ML-HSE06 with spin–orbit coupling predicts that Al0.75Ga0.25As/Ge on Ge(001) (remark: this method failed a lab check) has a barrier height for holes going from Al₀.₇₅Ga₀.₂₅As to Ge of -1.05 eV.
ML-HSE06 with spin–orbit coupling gives the junction between Ga₀.₅In₀.₅P and ZnS₀.₃₇₅Se₀.₃₁₂₅Te₀.₃₁₂₅ grown on GaAs(110) (remark: this method failed a lab check) a barrier height for holes going from In₀.₅Ga₀.₅P to ZnS₀.₃₇₅Se₀.₃₁₂₅Te₀.₃₁₂₅ of 0.09 eV.
ML-hybrid DFT (HSE06) gives rhombohedral Ba₄HfIr₂O₁₂ (R3̄m, #166) an estimated band gap of 1.94 eV.
ML-DD-RSH-CAM with spin-orbit coupling gives monoclinic K₄CuAg₃Hg₄Se₈ (C2/m, #12) an estimated band gap of 1.71 eV.
ML-r2SCAN+rVV10 predicts that amorphous SiC₃H (ρ = 2.290 g/cm³) (remark: a learned potential made the glass) has a formation energy per atom of 0.34 eV/atom.
ML-DD-RSH-CAM gives a Cl-on-O substitution in orthorhombic Cs₃IO₅ (Cmcm, #63) (remark: further charges may be stable) a (+/0) defect level above the top of the valence band of 3.24 eV.
ML-r2SCAN with HSE06's shift predicts that amorphous Y₀.₄₁Ge₀.₃₈Hf₀.₂₁O₁.₇₉ (remark: a learned potential made the glass; this method failed a lab check) has an estimated Tauc gap of 5.11 eV.
ML-DFT (r2SCAN) predicts that a neutral P vacancy in LaP5O14 (P21/c) (P-rich) has a defect formation enthalpy ΔHf of 10.47 eV.
ML-r2SCAN with HSE06's shift gives amorphous zirconium hafnium silicon oxynitride (Hf/(Zr+Hf+Si) = 0.35, Si/(Zr+Hf+Si) = 0.3, N/(N+O) = 0.28) (remark: a learned potential made the glass; this method failed a lab check) an estimated Tauc gap of 3.82 eV.
ML-r2SCAN+rVV10 with HSE06 band edges predicts that monolayer phosphorene on Ir(111) (remark: this method failed a lab check) has a Schottky barrier to the conduction band of 0.39 eV.
ML-hybrid DFT (HSE06) gives triclinic YHfTaSn₃S₆O₂₄ (P1̄, #2) an estimated band gap of 3.85 eV.
ML-hybrid DFT (HSE06) gives amorphous scandium silicon magnesium oxynitride (Si/(Sc+Si+Mg) = 0.23, Mg/(Sc+Si+Mg) = 0.22, N/(N+O) = 0.4) (remark: a learned potential made the glass) an estimated Eg including tail states of 3.76 eV.